Estimates, from a fitted model

Columns: ML-estimated Young's modulus [GPa]; ML-estimated point of fusion [kelvin]
Fe2.87Ge1.13N0.95 = 213 1255
Fe2Ge7Sb4O22 = 77 1159
Na5LiSm3NbSe10 = 51 1254
cubic HfZrMoTiTaC5 (Fm-3m) = 447 3050
Ti2CSe = 264 2540
Zr0.46V0.54Si = 272 2169
Al6As = 95 908
Cu0.89Ga0.11 (P63/mmc) = 140 1236
GeNbPN = 206 1459
Cs2Ru = 8.6 567
Hf0.51Nb0.49B2 = 558 3391
LiNb(PO4)2 = 78 1193
GeLaSc = 96 1964
Ba0.92Sn8.2Ni4Sb3.8 = 104 1036
Ta0.33Fe0.22Si0.36Al0.09 = 297 2029
PrRu0.158Ni0.632Bi1.98 = 79 1325
Mn2B4Mo = 400 2182
Y0.8Hf0.2 (Fm-3m) = 66 1637
Zr0.95Sn0.05ClO0.43 = 79 1403
MoC = 546 2913
Ta0.6V0.4C = 503 3266
Ni0.9Au0.1 = 204 1599
Mn3Sb2 = 64 1185
Bi0.38Sb1.62As3 = 68 809
TiSn (Im-3m) = 126 1600
SiRu3 = 313 2043
Pt0.82Rh0.18 = 196 1812
ScCoF = 151 1558
ordered MgTe0.25Se0.75 = 41.6 1572
Rb4AlHg2H3O7 = 34.3 805
Fe2.4Mn0.6Ge = 175 1455
PbC = 124 1030